Calculated results with some random noise added

approximate HSE06 predicts that a boron substitutional on silicon paired with a gallium substitutional on silicon in 4H-carborundum has a double acceptor level (2-/1-) above Ev of 0.65 eV.
approximate HSE06 gives Pt on Si's site next to S on Si's site in diamond cubic Si (Fd-3m) an association energy for neutral defects (positive if bound) of 1.81 eV.